# Output of a DFT surrogate for real and hypothetical materials (not simulated directly)

Ni2Fe7 (Fmmm, No. 69), (131) surface by ML-r²SCAN -> surface energy 2.41 J/m²
Nd5Ge3N (P63/mcm, No. 193), (11-22) surface by ML-r²SCAN -> surface energy 1.01 J/m²
K2Ti3Cl6F4 (C2/c), (100) surface by ML-r²SCAN -> surface energy 0.15 J/m²
Zn7BeRb8As8 (P63/mmc, No. 194), (11-20) surface by ML-r2SCAN+rVV10 -> surface energy 0.53 J/m²
Sn4NiVMg2La4 (I4/mmm, No. 139), (101) surface by ML-r²SCAN -> surface energy 0.99 J/m²
Si2ZnPd (P4/nmm, No. 129), (001) surface by ML-r²SCAN -> surface energy 0.81 J/m²
Al2BeRh5 (Cmmm, No. 65), (110) surface by ML-RPBE -> surface energy 1.95 J/m²
Ba3Rh7 (P21/m, No. 11), (10-2) surface by ML-r²SCAN -> surface energy 0.81 J/m²